A fitted model's guesses for real and hypothetical materials (not simulated directly)

tetragonal LaLuO<sub>3</sub> (I4/mcm, #140) was studied in ML-HSE06, where its estimated E<sub>gap</sub> equals 5.54 eV.

Within ML-HSE06, monoclinic TlUTeO<sub>5</sub> (C2/c, #15) is found to have an estimated E<sub>gap</sub> of 3.14 eV.

orthorhombic Nb<sub>2</sub>S<sub>2</sub>IBr (Imm2, #44) was studied in ML-HSE06, where its estimated E<sub>gap</sub> equals 0.98 eV.

orthorhombic CsK<sub>2</sub>TeCl (Cmcm, #63) was studied in ML-HSE06, where its estimated E<sub>gap</sub> equals 2.84 eV.

tetragonal CaBi<sub>4</sub>MoO<sub>10</sub> (I-4c2, #120) was studied in ML-DD-r²SCANH, where its estimated E<sub>gap</sub> equals 3.66 eV.

trigonal SrCu<sub>2</sub>SiS<sub>4</sub> (P3<sub>2</sub>21, #154) was studied in ML-DD-r²SCANH with spin-orbit coupling, where its estimated E<sub>gap</sub> equals 3.26 eV.

LiMnZrO6 (C2) was studied in ML-HSE06, where its estimated E<sub>gap</sub> equals 1.50 eV.

Within ML-HSE06, trigonal MgBe<sub>3</sub>TiGd<sub>3</sub>P<sub>3</sub>O<sub>18</sub> (P31c, #159) is found to have an estimated E<sub>gap</sub> of 4.72 eV.